formula; space group; system; functional; remark; result
Ca1 O7 Sr2 Th2; Cm; -; ML-DFT (r2SCAN); -; isotropic average of the lattice thermal conductivity tensor at room temperature without isotopic disorder (phonon Boltzmann equation, r2SCAN meta-GGA) 2.3 W/m-K
Si0.90625Ge0.0625Sn0.03125/SiGe (Ge content 6.25%) heterojunction on Si0.59Ge0.41(001); -; -; ML-HSE06 + spin-orbit coupling; this method failed a lab check; barrier height for holes going from Si0.90625Ge0.0625Sn0.03125 to Si0.9375Ge0.0625 0.0 eV
NaScHf2S6; P-31m; (11-23) surface; ML-r2SCAN+D4; -; ionization energy 6.2 eV
Ba1 Cu1 N1 Sr2; P4/mmm; -; ML-DFT (r2SCAN); -; G 22 GPa
amorphous Si26.4Li8.8Y3.1O61.8; -; -; ML-r2SCAN+rVV10; a learned potential made the glass; material density 2.6 g/cm^3
Bi2 Br3 Cl6 Rb3 (0001); P-3m1; -; ML-r2SCAN+rVV10; -; specific surface energy 0.1 J/m²
rock-salt AlN; -; carbon substitutional on nitrogen (C_N), in the growth limit that most favours this defect; ML-r2SCAN with HSE06 band edges; further charges may be stable; defect formation energy at mid-gap 0.2 eV
Al4 O8 Sn1 (001); C2/m; from the bulk band edges; ML-DFT (r2SCAN); -; ionization energy 8.2 eV